Task: estimate the ML-r2SCAN+rVV10 shifted to the HSE06 gap result for Bi3S4Br (C2/m).
Answer: Vd 6.28

Q: What does ML-B3LYP give for ordered Si0.9375Ge0.0625S2 (I-4)?
A: The magnetic moment per atom is 0.000 μB per atom.

Q: What does ML-r2SCAN+rVV10 give for Co4Sb6Te5Se30 (Pm)?
A: The 12 component of the elastic stiffness tensor in Voigt notation is 19 GPa.

Task: estimate the ML-r2SCAN result for SmIr4As2 (I4/mcm).
Answer: interband ε2 at 1.25 eV 23.4

Task: estimate the ML-r2SCAN result for a neutral N vacancy in Li2ThN2 (P42/nmc).
Answer: vacancy-induced change in total magnetic moment 0.603 μ_B

Q: What does ML-r2SCAN+rVV10 give for cubic ThRh3(110) on TiSi2(010) [Cmcm]?
A: The shortest interatomic distance across the interface is 2.28 Å.

Q: What does ML-r2SCAN+rVV10 give for RbCsSnCl4 (I4mm)?
A: The mass density is 3.19 g cm⁻³.

Q: What does ML-r2SCAN give for CaNb2In2 (I4/mmm)?
A: The 12 component of the elastic stiffness tensor in Voigt notation is 73 GPa.

Q: What does ML-r2SCAN give for YRhOsGe2 (P4/nmm)?
A: The Im(ε) at 633 nm is 15.7.

Task: estimate the ML-r2SCAN result for Ge2PdSn (I4/mmm).
Answer: atomization energy per atom 3.79 eV atom⁻¹

Q: What does ML-r2SCAN give for LaCuFe2Al7 (Pbam)?
A: The 13 component of the elastic stiffness tensor in Voigt notation is 46 GPa.

Q: What does ML-r2SCAN with HSE06 band edges give for Zr on Sm's site in KSmO2 (R-3m) (remark: further charges may be stable; 4f levels left out)?
A: The (0/-1) acceptor level below the conduction band is 0.22 eV.

Task: estimate the ML-r2SCAN result for Fe19As10 (R-3m).
Answer: atomization energy per atom 4.07 eV atom⁻¹

Task: estimate the ML-r2SCAN+rVV10 result for W(110)/Ga2O3(11−20) (corundum type).
Answer: interlayer distance at the interface 1.35 Å

Task: estimate the ML-r2SCAN result for HfInGa (P-6m2).
Answer: interband ε2 at 3 eV 20.4

Task: estimate the ML-r2SCAN+rVV10 result for orthorhombic La3TaO7(110) on cubic LiBr(100).
Answer: shortest interatomic distance across the interface 1.82 Å

Task: estimate the ML-r2SCAN result for Ni3In2Sn (P-4m2).
Answer: atomization energy per atom 3.78 eV atom⁻¹

Q: What does ML-r2SCAN+U and HSE06 give for CaInFeF6 (P312)?
A: The maximum effective transverse piezoelectric coefficient e31,f is 0.61 C/m².

Q: What does ML-r2SCAN+rVV10 give for Cr(110)/valentinite-type Sb2O3(100) (remark: this method failed a lab check)?
A: The work of adhesion (limited to the metal's work of cohesion) is 0.96 J/m2.

Task: estimate the ML-r2SCAN + spin-orbit coupling result for Rb8OBr3Cl3 (R3m).
Answer: CB spin-splitting coefficient α 0.0615 eV Å

Q: What does ML-r2SCAN+rVV10 shifted to the HSE06 gap give for Cu6SbTaS8 (P-42m)?
A: The RI at 589 nm (polarization ⊥ c) is 2.97.

Q: What does ML-HSE06 give for C4H5ScK2O7 (P2_12_12_1)?
A: The predicted energy gap including spin-orbit interaction is 6.37 eV.

Task: estimate the ML-r2SCAN result for Pt9O2Nb (P4/mmm).
Answer: real dielectric function ε1(633 nm) 4.9

Task: estimate the ML-r2SCAN result for a-Fe0.74B0.14P0.1Zr0.02 (remark: a learned potential made the glass).
Answer: ⟨CN⟩ 12.1